# Machine-learning estimates for real and hypothetical materials

At the ML-r2SCAN meta-GGA level, a ScP/SiGe(100) Schottky junction shows an interfacial energy of 1.14 J/m^2.

According to ML-r2SCAN meta-GGA, an Ir$_2$P/AlAs(001) Schottky junction has an interfacial energy of 0.74 J/m^2.

At the ML-r2SCAN meta-GGA level, a Lu$_3$Si$_5$/BeTe(001) Schottky junction shows an interfacial energy of 0.07 J/m^2.

At the ML-r2SCAN meta-GGA level, a V$_3$Rh/CdSe(10$\bar{1}$0) Schottky junction shows an interfacial energy of 1.07 J/m^2.

At the ML-r2SCAN meta-GGA level, a BaSi$_6$/InGaAs$_2$(110) Schottky junction shows an interfacial energy of -0.44 J/m^2.

At the ML-r2SCAN meta-GGA level, a TaAl$_3$/ZnSe(110) Schottky junction shows an interfacial energy of 1.10 J/m^2.

At the ML-r2SCAN meta-GGA level, a TaIr$_3$/InP(100) Schottky junction shows an interfacial energy of 0.97 J/m^2.

At the ML-r2SCAN meta-GGA level, ScPt on 3C-SiC(001) shows an interfacial energy of 1.26 J/m^2.

At the ML-r2SCAN meta-GGA level, a Ti$_2$Cu$_3$/InGaAs$_2$(001) Schottky junction shows an interfacial energy of -0.27 J/m^2.

At the ML-r2SCAN meta-GGA level, a Sb/H-terminated diamond(100) Schottky junction shows an interfacial energy of 0.66 J/m^2.

According to ML-r2SCAN meta-GGA, Y2In on α-Ga2O3(0001) has an interfacial energy of -6.13 J/m^2.

At the ML-r2SCAN meta-GGA level, ZrRuSi on H-terminated diamond(111) shows an interfacial energy of 0.85 J/m^2.

At the ML-r2SCAN meta-GGA level, a Ni$_2$In/6H-SiC(0001) Schottky junction shows an interfacial energy of 0.71 J/m^2.

At the ML-r2SCAN meta-GGA level, a V$_3$Pt/Si(111) Schottky junction, with Pd segregation shows an interfacial energy of 0.09 J/m^2.

At the ML-r2SCAN meta-GGA level, Rh2Sn on SiGe(001) shows an interfacial energy of -0.43 J/m^2.

According to ML-r2SCAN meta-GGA, AuCu on GaN(0001) has an interfacial energy of 1.37 J/m^2.